{"formula": "SrV", "sg": "C2/m", "xc": "ML-DFT-r2SCAN", "B/G ratio": 2.1}